Surrogate-model predictions

The nearest-neighbour pair of Si at a site normally held by C and an extra N atom between lattice sites in diamond was studied in ML-predicted HSE06, where its complex binding energy for total charge -1 equals 0.51 eV. The nearest-neighbour configuration of a single Y atom replacing Hf and a single Fe interstitial in HfO2 (space group Pca21) was studied in ML-HSE06 (remark: shallow levels aren't counted), where its +1/0 thermodynamic level (from VBM) equals 2.83 eV. Within estimated HSE06, a complex of a Mg_Ga substitution and a Cl_i interstitial in zinc-blende GaAs (remark: shallow levels aren't counted) is found to have a position of the 0/-2 level above the VBM of 1.05 eV. Within surrogate HSE06, a nearest-neighbor pair of Li replacing a Ti atom and an Ag atom occupying a Ti site in rutile TiO2 is found to have a binding energy for Ag_Ti(+1) + Li_Ti(-1) → Ag_Ti–Li_Ti(0) of 0.66 eV. Within surrogate r2SCAN, the +1 state of Ni(i) in SiGe (space group F-43m) (ordered zinc-blende) is found to have a kinetic barrier to long-range diffusion of 0.27 eV. An extra, interstitial N atom beside Fe at an In site in bixbyite In2O3 was studied in surrogate HSE06, where its binding energy with pair and constituents neutral equals 0.76 eV. Within surrogate HSE06, the nearest-neighbour configuration of one As atom in place of a host N atom and the Ga_Al substitutional defect in wurtzite AlN is found to have a binding energy with the Fermi level at the valence band's top of 0.4 eV. A nearest-neighbor pair of a N_i interstitial and substitutional As on the Ga sublattice in wurtzite GaN (space group P63mc) was studied in estimated HSE06, where its complex binding energy, As_Ga(+2) + N_i(0) → As_Ga–N_i(+2) equals 0.45 eV.